Compound  Space group  Case  Method  Remark  Result
Sr2NiTeO6  P21/c  -  ML-HSE  -  high-frequency dielectric constant ε_∞ 3.76
C16H36Cd2N8O8  P-1  -  ML-r²SCAN+rVV10  -  conduction-band effective mass 4.2 m_e
RuAl(110) on NiGe(111) (MnP structure)  -  -  ML-r²SCAN+rVV10  this method failed a lab check  work of separation W_sep 3.28 J m⁻²
Ru3Re/amorphous HfSiO4  -  -  ML-r²SCAN  a learned potential made the glass  work of separation W_sep without relaxation 1.15 J m⁻²
W4Pt  Immm  (015)-oriented surface  ML-r²SCAN+rVV10  -  specific surface energy 3.53 J m⁻²
BaSnTeO6  P312  O-site vacancy (V_O)  ML-DD-RSH-CAM  further charges may be stable  (1+/0) thermodynamic transition level above the valence band edge 3.82 eV
K3Rb3Si2GeF18  P42/n  -  ML-r²SCAN  -  conduction-band effective mass 0.69 m_e
glassy SiBON (31.7 at.% Si, 2.8 at.% B, 61.6 at.% O and 3.9 at.% N)  -  -  ML-r²SCAN+rVV10  a learned potential made the glass  per-atom formation energy -2.80 eV/atom
Sc4AuCSb  Pbcn  -  ML-r²SCAN  -  shear modulus G 51 GPa
Tm6Cu16Al7  Fm-3m  -  ML-r²SCAN, quasi-harmonic to first order  -  direction-averaged linear expansion coefficient α_L(300 K) computed with the r2SCAN functional 13.0 ppm/°C
melt-quenched amorphous Fe-Ni-Ga (22 at.% Ni and 6 at.% Ga, balance Fe)  -  -  ML-r²SCAN  a learned potential made the glass; the modulus is about 15% above a fully relaxed glass's  elastic modulus (E) 140 GPa
In0.375Al0.625As/GaAs0.5P0.5 interface, (001) orientation, at the in-plane lattice constant of GaAs  -  -  ML-HSE06 with spin–orbit coupling  this method failed a lab check  CBO (GaAs0.5P0.5 − In0.375Al0.625As) 0.04 eV